Estimates, from a fitted model

# ML-estimated resistivity ρ [μΩ cm]; ML-estimated energy of formation [eV/atom]; ML-estimated thermal conductivity [W m⁻¹ K⁻¹]; ML-estimated Knoop hardness [GPa]; ML-estimated shear modulus G [GPa]
TiSnP (P4/nmm) = 52 -0.74 18.1 5.5 62
BaRu2P2 = 50 -0.98 18.8 6.0 54
TiCo10Ir2Au = 44 -0.09 18.8 4.35 90
LuCuGe = 61 -0.64 9.2 4.28 60
K3PrNi = 44 0.00 10.2 0.53 3.37
CaCo1.683Sn0.187As2 = 72 -0.63 12.3 4.68 41.1
B2Ir2S = 80 -0.38 18.4 11.1 71
CaNi2Ge = 25 -0.47 34.0 3.56 39.2